{"formula": "HfN deposited on N-terminated diamond (001)", "xc": "ML-r2SCAN meta-GGA", "interface energy per unit area [J/m2]": 1.92}